Within ML-r2SCAN meta-GGA, MgInAlS4 in I-4 (remark: without LO-TO splitting) is found to have a top zone-centre optical mode of 439 cm⁻¹.
Within ML-r2SCAN meta-GGA, Ba7CaH8N8 in No. 175 (remark: without LO-TO splitting) is found to have a top zone-centre optical mode of 3083 cm⁻¹.
Ir5Zn2 in No. 72 was studied in ML-r2SCAN meta-GGA (remark: without LO-TO splitting), where its top zone-centre optical mode equals 241 cm⁻¹.
Within ML-r2SCAN meta-GGA, SnGa3 in I4/mmm (remark: without LO-TO splitting) is found to have a top zone-centre optical mode of 177 cm⁻¹.
Within ML-r2SCAN+rVV10, Mg5S4ScSe2 in No. 194 (remark: without LO-TO splitting) is found to have a top zone-centre optical mode of 385 cm⁻¹.
Within ML-r2SCAN meta-GGA, K4O4Sr in No. 2 (remark: without LO-TO splitting) is found to have a top zone-centre optical mode of 658 cm⁻¹.
Hg3Li6S6Si3Te8Zn2 in No. 5 was studied in ML-r2SCAN meta-GGA (remark: without LO-TO splitting), where its top zone-centre optical mode equals 519 cm⁻¹.
BiCaLa2O6 in No. 14 was studied in ML-r2SCAN+U (remark: without LO-TO splitting), where its top zone-centre optical mode equals 556 cm⁻¹.
InCoSiRu2O10 in P21 was studied in ML-r2SCAN+U (remark: without LO-TO splitting), where its top zone-centre optical mode equals 832 cm⁻¹.
C13H19NO4S in P21 was studied in ML-r2SCAN meta-GGA (remark: without LO-TO splitting), where its top zone-centre optical mode equals 3202 cm⁻¹.
Within ML-r2SCAN meta-GGA, Cu2S4SiSr in No. 152 (remark: without LO-TO splitting) is found to have a top zone-centre optical mode of 538 cm⁻¹.
Within ML-r2SCAN meta-GGA, Al3In8N14Sc3 in No. 31 (remark: without LO-TO splitting) is found to have a top zone-centre optical mode of 738 cm⁻¹.
Within ML-r2SCAN meta-GGA, GaS5ScSr2 in No. 36 (remark: without LO-TO splitting) is found to have a top zone-centre optical mode of 404 cm⁻¹.
AgNb3O8 in No. 72 was studied in ML-r2SCAN meta-GGA (remark: without LO-TO splitting), where its top zone-centre optical mode equals 864 cm⁻¹.
C4H10N2 in No. 14 was studied in ML-r2SCAN meta-GGA (remark: without LO-TO splitting), where its top zone-centre optical mode equals 3308 cm⁻¹.
Within ML-r2SCAN meta-GGA, GaLaO5Sr2 in No. 69 (remark: without LO-TO splitting) is found to have a top zone-centre optical mode of 722 cm⁻¹.
Within ML-r2SCAN meta-GGA, O20W6Zr in No. 2 (remark: without LO-TO splitting) is found to have a top zone-centre optical mode of 1071 cm⁻¹.
Within ML-r2SCAN+rVV10, C9H12N2O2S in No. 4 (remark: without LO-TO splitting) is found to have a top zone-centre optical mode of 3280 cm⁻¹.
tantalum oxyphosphate in No. 9 was studied in ML-r2SCAN meta-GGA (remark: without LO-TO splitting), where its top zone-centre optical mode equals 1184 cm⁻¹.
Within ML-GGA-PBEsol, CNa2O2Sc2 in No. 166 (remark: without LO-TO splitting) is found to have a top zone-centre optical mode of 640 cm⁻¹.
Ba2HfS4 in No. 55 was studied in ML-r2SCAN+rVV10 (remark: without LO-TO splitting), where its top zone-centre optical mode equals 332 cm⁻¹.
F4K2ORu in No. 55 was studied in ML-r2SCAN meta-GGA (remark: without LO-TO splitting), where its top zone-centre optical mode equals 828 cm⁻¹.
Within ML-r2SCAN meta-GGA, SiGe7N4O10 in Cmce (remark: without LO-TO splitting) is found to have a top zone-centre optical mode of 1013 cm⁻¹.
Within ML-r2SCAN+rVV10, Ge3PrRbSe8 in No. 12 (remark: without LO-TO splitting) is found to have a top zone-centre optical mode of 319 cm⁻¹.